# Values estimated by a neural network for real and hypothetical materials (not calculations)

ML-r2SCAN, quasi-harmonic to first order predicts that V6InSiRh5 (space group Pm-3) has a mean linear thermal expansion at 300 K by r2SCAN of 9 10⁻⁶/K. ML-r2SCAN, quasi-harmonic to first order gives Ho12Al3SiPdC3 (space group Cmmm) a mean linear thermal expansion at 300 K by r2SCAN of 9 10⁻⁶/K. ML-r²SCAN predicts that orthorhombic WTi (space group Cmcm) has a mean linear thermal expansion at 300 K of 6 ppm/K. ML-r2SCAN, quasi-harmonic to first order predicts that orthorhombic Hf₂MoIn (space group Immm) has a mean linear thermal expansion at 300 K by r2SCAN of 8 10⁻⁶/K.